Surrogate-model predictions

Formula	Space group	Case	Theory	Remark	Result
α-quartz SiO2	P3221	K on Si's site next to S on O's site	ML-predicted HSE06 hybrid DFT	shallow levels aren't counted	transition level (+1/-1) above Ev 2.44 eV
alpha-SnO	P4/nmm	S on O's site next to a vacancy of Sn	surrogate HSE06 hybrid DFT	-	pairing energy for S_{O}× + V_{Sn}′′ + h⁺ → (S_{O}–V_{Sn})′ (energy released on pairing) 1.12 eV
germanium-I	-	interstitial F atom next to Ru on a lattice site (F_{i}–Ru_{Ge})	estimated HSE06 hybrid DFT	-	pairing energy for Ru_{Ge}• + F_{i}′ → (Ru_{Ge}–F_{i})× (energy released on pairing) 0.62 eV
ordered Hf0.5Zr0.5O2	Pc	Zr vacancy next to Li replacing Hf (V_{Zr}–Li_{Hf}), ordered alloy structure	surrogate HSE06 hybrid DFT	-	pairing energy for Li_{Hf}′ + V_{Zr}′ → (Li_{Hf}–V_{Zr})′′ (energy released on pairing) 1.35 eV